However they are worded, all statements below give machine-learned estimates of the named method's results, not calculations or measurements. Some random noise has been added.

In this work, the binding energy (energy released when two neutral defects form a neutral pair) for the Ru interstitial directly beside one vanadium atom in an interstitial position in SiGe at the estimated HSE06 level is 0.9 eV.
Next is fluorite CaF2 with Cl substituting for F sitting right next to the N_F substitutional defect, where estimated HSE06 puts the neutral binding energy (referenced to the two isolated neutral defects, positive if pairing is favoured) at about 1.36 eV.
Method: estimated r2SCAN; property: interfacial work of separation; structure: the Ag(001)-on-Ta-ended TaN(0001) (ε-TaN structure) interface carrying H at a coverage of 0.87 ML (remark: not checked against measurements); value: about 1.3 J/m².
In the case of the P_Ge substitutional defect in the interfacial region of Ru/Ge(110) (remark: an idealized interface), the segregation energy per atom (most stable interface position minus a position inside the semiconductor) from estimated r2SCAN is about -1.25 eV.
With exchange and correlation described by estimated HSE06, the neutral binding energy (referenced to the two isolated neutral defects, positive if pairing is favoured) for a complex of an extra Ta atom between lattice sites and the Al_i defect at nearest-neighbour separation in silicon is about 0.7 eV.
The estimated HSE06 number for the pairing energy (isolated neutral defects minus neutral pair, positive if bound) of a defect pair in monolayer MoS2 with one O atom in place of a host S atom next to an extra W atom on the monolayer is about 1.57 eV.
At the estimated HSE06 level, the pair binding energy for the nearest-neighbour pair of vanadium on the Si sublattice and the Cr_Si substitutional defect in SiGe (remark: all defects neutral) is about 1.4 eV.
For a film of Ir(001) on RuB2(110) (ruthenium diboride structure) with an amount of F equivalent to 0.42 ML at the interface (remark: not checked against measurements), the relaxed work of adhesion at the estimated r2SCAN level of theory is 0.7 J/m².
The value we adopt for the estimated r2SCAN interfacial segregation energy of the Al interstitial at the Si(001) face beneath a layer of AuSn (remark: an idealized interface) is about -2.5 eV.
Estimated energy of segregation (dopant at the optimal interface site minus dopant in the semiconductor) for one Ta atom in an interstitial position at an interface site in the Y3Ge5/Si(111) stack (remark: an idealized interface) (estimated r2SCAN): 0.00 eV.
The estimated HSE06 data give the complex binding energy (sum of the two neutral formation energies minus that of the neutral pair) for bulk 2H-MoS2 with Sc substituting for Mo sitting right next to the Br_S substitutional defect as 2.1 eV.
With estimated r2SCAN, the segregation energy per dopant atom for an extra Cu atom between lattice sites located at the Ge(111)/Y boundary (remark: an idealized interface) is -2.3 eV.
As for Cu at an interstitial site trapped by the Sn2V cluster in Si (Fd-3m), the trapping energy (energy released when the neutral cluster binds one more neutral interstitial) with estimated HSE06 comes out at 2.57 eV.
Property: pairwise binding energy; system: a single Pt atom replacing Si and Zn substituting for Ge on neighbouring sites in SiGe, ordered as zinc blende (the real alloy is random) (remark: all defects neutral); estimated HSE06 value: about 0.70 eV.
If you need the energy of segregation (dopant at the optimal interface site minus dopant in the semiconductor) for an extra Nb atom between lattice sites at the interface that SiGe(001) forms with Pt2Si (ThH2 type) (remark: an idealized interface), estimated r2SCAN gives -0.4 eV.
